Predictions of a model fitted to DFT for real and hypothetical materials:

Calculations on La6CuPt2Rh (P21/m) with ML-DFT (r2SCAN) yield a Drude plasma energy ħΩ_p of 2.2 eV. With ML-DFT (r2SCAN), we obtain for Sc6CN2 (C2/m) a Drude plasma energy ħΩ_p of 2.7 eV. With ML-DFT (r2SCAN), we obtain for TaFe3 (Fm-3m) a Drude plasma energy ħΩ_p of 4.9 eV. Calculations on Lu5Pt3 (P63/mcm) with ML-DFT (r2SCAN) yield a Drude plasma energy ħΩ_p of 2.5 eV. Calculations on Mn6Ag5Zn (Cmmm) with ML-DFT (r2SCAN) yield a Drude plasma energy ħΩ_p of 4.5 eV. Calculations on La2Mg16S (R3m) with ML-DFT (r2SCAN) yield a Drude plasma energy ħΩ_p of 2.6 eV. Calculations on Ta3Zn4Co6 (I4/mmm) with ML-DFT (r2SCAN) yield a Drude plasma energy ħΩ_p of 2.7 eV. With ML-r2SCAN, from the Fermi surface, we obtain for Pd4SnGa (Pmc21) a mean plasma frequency of 4.2 eV.